{"formula": "Hf2Ti3SnO12", "sg": "Cm, No. 8", "xc": "ML-HSE06", "electronic permittivity": 4.7}
{"formula": "PbTeF6", "sg": "P2_1/c, No. 14", "xc": "ML-r2SCAN and HSE06", "electronic permittivity": 2.7}
{"formula": "(10-10) palladium monotelluride surface", "sg": "P6_3/mmc, No. 194", "xc": "ML-r2SCAN+rVV10", "work function [eV]": 4.9}
{"formula": "K3As(O2)4", "sg": "I-42m, No. 121", "xc": "ML-r2SCAN", "static dielectric constant": 7}